Estimates for ideal, clean interfaces

| compound | functional | remark | work of separation [J/m²] |
|---|---|---|---|
| Pb(111) deposited on C-terminated Ti3AlC(001) | ML-predicted r²SCAN+rVV10 | this method has passed no lab check, and failed one on pairs that react | 1.65 |
| NaCl-type NdSb(100)/cubic CeO2(111) interface | ML-predicted r²SCAN+rVV10 | this method failed a lab check: work of separation | 1.17 |
| CrB-type NiB(010)/cubic LaH2(111) interface | ML-predicted r²SCAN+rVV10 | - | 2.05 |
| Cd(0001) deposited on α-cristobalite-structured SiO2(101) | ML-predicted r²SCAN+rVV10 | this method failed a lab check: a work of adhesion's change between two substrates | 0.27 |
| I4/mmm Li2CN2(101) on P21/c HfO2(10-1) | ML-predicted r²SCAN+rVV10 | - | 1.09 |
| B2 HoHg(111)/orthorhombic ZrSi(010) interface | ML-predicted r²SCAN+rVV10 | - | 2.34 |
| Fm-3m ErSb(100) on I4/mmm Bi2O2Se(101) | ML-predicted r²SCAN+rVV10 | this method failed a lab check: work of separation | 0.84 |
| monoclinic NbSe3(001)/A15 W(100) interface | ML-predicted r²SCAN+rVV10 | - | 3.04 |
| cubic MgAg(100)/hexagonal Tc(10-10) interface | ML-predicted r²SCAN+rVV10 | - | 2.86 |
| cubic CaF2(111)/cubic HgF2(111) interface | ML-predicted r²SCAN+rVV10 | - | 1.18 |
| hexagonal MoS2(0001)/rhombohedral MgPdF6(01-12) interface | ML-predicted r²SCAN+rVV10 | - | 0.28 |
| α-W(110)/CsCl-type TbMg(111) interface | ML-predicted r²SCAN+rVV10 | - | 3.14 |
| orthorhombic Ir3Si4(100)/cubic SrTiO3(100) interface | ML-predicted r²SCAN+rVV10 | this method failed a lab check: work of separation | 1.87 |
| inverse perovskite Ti3InN(100)/tetragonal Sn(110) interface | ML-predicted r²SCAN+rVV10 | - | 2.4 |
| orthorhombic TiSi(210)/cubic YSb(100) interface | ML-predicted r²SCAN+rVV10 | - | 1.36 |
| P41212 Ti5Si4(001) on P4/nmm BaHI(001) | ML-predicted r²SCAN+rVV10 | this method failed a lab check: work of separation | 0.73 |
| cubic SrPd2(100)/cubic RbAu(110) interface | ML-predicted r²SCAN+rVV10 | this method failed a lab check: work of separation | 1.18 |
| face-centered cubic Ac(100)/tetragonal SnF4(001) interface | ML-predicted r²SCAN+rVV10 | this method failed a lab check: work of separation | 6.54 |
| P63/mmc CuS(0001) on C2/m NbSb2(20-1) | ML-predicted r²SCAN+rVV10 | - | 1.24 |
| cubic SrMg(100)/cubic LiI(110) interface | ML-predicted r²SCAN+rVV10 | this method failed a lab check: work of separation | 0.49 |
| P63/mmc Mo2GaC(0001) on P63/mmc Tc(0001) | ML-predicted r²SCAN+rVV10 | - | 5.54 |
| V(110) deposited on LaPO4(001) | ML-predicted r²SCAN+rVV10 | this method failed a lab check: a work of adhesion's change between two substrates | 1.36 |
| R-3m PdCoO2(01-12) on P213 CoSi(111) | ML-predicted r²SCAN+rVV10 | - | 2.38 |
| CrB-type TaB(010)/CuAu-I-type MnPt(001) interface | ML-predicted r²SCAN+rVV10 | - | 4.82 |
| tetragonal WO3(001)/ferroelectric orthorhombic HfO2(110) interface | ML-predicted r²SCAN+rVV10 | - | 0.72 |
| tetragonal Hf3Ge2(111)/tetragonal Ta2Si(101) interface | ML-predicted r²SCAN+rVV10 | - | 3.56 |
| cubic Ni3Ge(111)/orthorhombic TlAgTe(001) interface | ML-predicted r²SCAN+rVV10 | this method failed a lab check: work of separation | 1.67 |
| rhombohedral MoB2(10-14)/cubic GaAs(110) interface | ML-predicted r²SCAN+rVV10 | this method failed a lab check: work of separation | 1.5 |
| rhombohedral LaAlO3(11-20)/cubic K2SiF6(110) interface | ML-predicted r²SCAN+rVV10 | - | 0.53 |
| hexagonal WC(11-20)/tetragonal Ca3BN3(110) interface | ML-predicted r²SCAN+rVV10 | this method failed a lab check: work of separation | 2.01 |
| hexagonal Zr3Al3C5(0001)/cubic Laves phase MgCu2(111) interface | ML-predicted r²SCAN+rVV10 | - | 3 |
| cubic GaN(110)/β-Li3Sb(100) interface | ML-predicted r²SCAN+rVV10 | - | 1.98 |